README: all listed values are machine-learned estimates of what the stated method would give and should not be cited as calculations or measurements. Some random noise has been added.

The pair binding energy that ML-HSE06 assigns to the 1NN complex of a single Nb interstitial with one Ti atom in place of a host Ge atom in Ge (remark: all defects neutral) is 2.09 eV.
Next is a single Ni interstitial placed at the V2Ga5-on-SiGe(001) interface (remark: an idealized interface), where ML-r2SCAN puts the segregation energy (dopant energy at the best interface site minus that inside the semiconductor) at about -1.0 eV.
Next is the V(110)/V-ended 211 MAX-type V2AlC(0001) interface after the addition of 12.2 Cl atoms per square nanometre (remark: not checked against measurements), where ML-r2SCAN puts the relaxed adhesion energy (work per area to split the interface, minimized over which surface keeps the impurity) at 1.6 J/m2.
ML-HSE06 puts the stepwise interstitial binding energy for a monovacancy with one Se substituted in its first shell in Si (Fd-3m) with the N interstitial attached (remark: all defects neutral) at 4.54 eV.
Note on an interstitial Cl atom attached to the vacancy-centred Al3V cluster in germanium (remark: all defects neutral): stepwise interstitial binding energy with ML-HSE06 is 4.5 eV.
Within ML-HSE06, the pairwise binding energy for one Ni atom in place of a host Cu atom immediately neighbouring a vacancy left by a missing O atom in cuprite Cu2O (remark: all defects neutral) comes to 0.65 eV.
ML-r2SCAN | an interstitial Ag atom at the junction of La and SiGe(001) (remark: an idealized interface) | interfacial dopant segregation energy | -2.64 eV
For the pair stabilization energy (energy saved by combining two neutral defects into a neutral complex) of the nearest-neighbour configuration of the N_Si substitutional defect and the Be_Ge substitutional defect in SiGe (F-43m), ML-HSE06 yields about 1.7 eV.
